Output of a DFT surrogate for known or invented materials (not first-principles results)

- NaLuCr2O8 (I-4m2), (100) surface, from the bulk band edges: ML-r²SCAN ionization potential (IP) 8.04 eV
- Cr3CoS3BrOF3 (Cm): ML-r²SCAN shear modulus G 24.8 GPa
- Fe2CoPt8 (C2/m), (1 1 -1) face: ML-r²SCAN surface formation energy 2.00 J m-2
- MnIn2AlO6 (P-6m2): ML-r²SCAN hole mass 3.8 m_e
- V4Ni12P2S18O9 (P-1): ML-r2SCAN+U hole mass 4.3 m_e
- Be6Al3CuAg2Te12 (Pmn2_1): ML-HSE06 estimated energy gap 2.28 eV
- glassy Zr0.74Si0.15B0.11: ML-r²SCAN (remark: a learned potential made the glass; the modulus is about 15% above a fully relaxed glass's) elastic modulus (E) 100 GPa
- solid solution of nitrogen in copper at a temperature of 700 K: ML-r²SCAN GB segregation free energy -0.59 eV
- cadmium sulfide (0001) covered by vanadium nitride: ML-r²SCAN areal energy density of the interface 0.33 J m-2
- Hf18Zr2Al3Zn6In2 (P3m1), (11-20) surface: ML-RPBE energy of carbon adsorption with the revised Perdew–Burke–Ernzerhof (RPBE) functional 0.54 eV
- amorphous Si80Y20 oxide: an ML model of a learned potential density 2.74 g/cm³
- monolayer platinum ditelluride contacted by chromium(110): ML-r2SCAN+rVV10 energy per unit area to separate the interface into unrelaxed slabs 2.00 J m-2
- trigonal silica(01-11)/MgTe2O5(010) heterointerface, lattice match 2: ML-r2SCAN+rVV10 with HSE06 band edges ΔEv (SiO2 relative to MgTe2O5) -2.79 eV
- silicon aluminum strontium oxynitride glass (Al/(Si+Al+Sr) = 0.36, Sr/(Si+Al+Sr) = 0.13, N/(N+O) = 0.12): ML-r²SCAN (remark: a learned potential made the glass) estimated band gap (tail states included) 3.75 eV
- CaZn2O5 (Cmcm): ML-r2SCAN+U hole mass 1.77 m_e
- BiPt12 (I4/mmm): ML-PBEsol shear modulus G 39.6 GPa
- aluminum nitride (10-10) covered by ZrBi: ML-r²SCAN areal energy density of the interface 1.77 J m-2
- La2NAu (Pmc2_1): ML-r²SCAN intraband plasma frequency 2.34 eV
- TiBe6 (P-1): ML-r²SCAN formation energy -0.10 eV/atom
- amorphous Nb60La40 oxide: ML-r2SCAN+rVV10 (remark: a learned potential made the glass) density 5.31 g/cm³
- SrHf4(AsO4)6 (R-3), (0001) surface, from the bulk band edges: ML-r2SCAN+U ionization potential (IP) 8.19 eV
- SrErAgSi3 (Cmme), (0 0 1) face: an ML model of the study of adsorption in HSE06+D4 (starting from r2SCAN's structures) ΔE_ads(CH3) at the HSE06-D4 level 0.20 eV
- Ge0.27Sb0.1Te0.43S0.2 glass: ML-r2SCAN+rVV10 (remark: a learned potential made the glass) density 4.91 g/cm³
- Ce8HfWO2 (F-43m), (2 1 1) face: ML-r2SCAN+rVV10 vacuum work function 2.98 eV
- Co2ZnGeTe2Se2 (C2), neutral Zn vacancy, Zn-rich: ML-r²SCAN formation enthalpy 1.37 eV
- Li4Zn3S5 (R3m): ML-r²SCAN shear modulus G 31.8 GPa
- Mg3Ga2Co3SiPd3 (R-3m): ML-r²SCAN bulk modulus K 125 GPa
- ZnCdS2 (Pmn2_1), cadmium-on-zinc antisite defect (Cd_Zn), optimal growth conditions for forming the defect: ML-r2SCAN+rVV10 with HSE06 band edges (remark: further charges may be stable) defect formation energy E^f for a mid-gap Fermi level 0.01 eV
- ScGa2P2Pb2Au (P1): ML-r²SCAN estimated energy gap 0.00 eV
- Na(NH3)2NH2 (C222_1): ML-r2SCAN+rVV10 estimated energy gap 2.91 eV
- Bi4Se3S3 (Pmc21), V on Se's site, in the growth that favours it most: ML-r2SCAN+rVV10 with HSE06 band edges (remark: further charges may be stable) defect formation energy E^f for a mid-gap Fermi level 1.32 eV
- amorphous Lu0.9Nb0.1O1.55 on GaN: ML-r2SCAN with hybrid band edges (remark: a learned potential made the glass; this method failed a lab check) conduction band offset (Lu0.9Nb0.1O1.55 minus GaN) 1.35 eV